Estimates, from a fitted model

Columns: ML-estimated band gap energy [eV]; ML-estimated ion-clamped dielectric constant; ML-estimated Debye characteristic temperature [K]; ML-estimated bulk modulus B [GPa]
Na4Mg(GeS3)2: 3.14, 4.23, 290, 34.3
CsPrSe2: 2.92, 5.1, 200, 35.6
NaScICl3O12: 5.39, 3.01, 270, 24.6
Sr8Y6OF32: 9.78, 2.23, 390, 83
Cd0.8In1.26Ga0.84Ag0.1Te4: 1.29, 8.5, 170, 29.8
Ba2Pb4S6O21: 4.78, 3.46, 280, 48.1
Li2S12Se4Zn3 (P-1, no. 2): 2.21, 5.7, 240, 23.0
ClO8S3Sr3: 5.40, 2.96, 330, 53
Na3Nb2BiO11: 2.77, 3.67, 340, 57
AgDyIn4Se8: 1.25, 7.2, 180, 40.9
V2InBiO8: 2.36, 5.1, 340, 95
Ba3Mg3In12SeS23: 2.53, 5.7, 240, 45.7
BaAl2Se4: 4.19, 4.78, 230, 31.9
Sb0.45P0.55: 0.63, 21.2, 250, 37.8
Dy0.5Tb0.5TlTe2: 0.88, 9.4, 160, 32.6
Ho2O2C0.2Ti0.8N2: 2.40, 5.5, 380, 158